Calculated results with some random noise added

crystal & symmetry & system & theory & remark & pair binding energy (v_Hf(0) + v_O(+2) → v_Hf–v_O(+2)) [eV] \\
\hline
monoclinic HfO2 & P21/c & vacant O site next to a vacancy left by a missing Hf atom & approximate HSE06 & the host may rearrange around v_Hf–v_O(+2); a lower state of v_Hf–v_O(+2) may be missing; the host may rearrange around v_Hf(0) & 0.71 \\